Properties predicted by machine learning for known or invented materials (not first-principles results).

Formula	Method	Remark	Result
Si(111)/WN interface	ML-r2SCAN with HSE06 band edges	this method failed a lab check	electron barrier 0.32 eV
LuB2 on Ge(111)	ML-r2SCAN with HSE06 band edges	this method failed a lab check	electron barrier 0.45 eV
Sr in Mo at 550 K	ML-r2SCAN meta-GGA	-	free energy of segregation to grain boundaries -2.24 eV
Ti3Mo on amorphous Al2O3	ML-r2SCAN meta-GGA	a learned potential made the glass	unrelaxed work of separation 3.70 J/m²